{"formula": "Cs₂Ni₃(PO₄)₂(OH)₂", "sg": "C2/m, No. 12", "xc": "ML-r2SCAN+U", "log moment slope with log volume": 0.00}